Predictions of a model fitted to DFT (not first-principles results):

crystal  symmetry  theory  bulk modulus [GPa]
ScZr$_{2}$  Cmcm  ML-r2SCAN  80
Ti5Ni2  C2/c  ML-r2SCAN  136
MnCo$_{3}$  Fm$\bar{3}$m  ML-r2SCAN  186
Sc(CH$_{3}$PS$_{3}$)F·H$_{2}$S  P2$_{1}$2$_{1}$2$_{1}$  ML-r2SCAN  13
ScPtIn$_{4}$  Cmcm  ML-r2SCAN  82
Ca$_{3}$FeO$_{4}$F  I4/mcm  ML-r²SCAN+U  106
Si$_{2}$Sn$_{3}$GeRh$_{6}$  P3m1  ML-r2SCAN  162
Hf2TiIr3Bi2Sb  I-4m2  ML-r2SCAN  153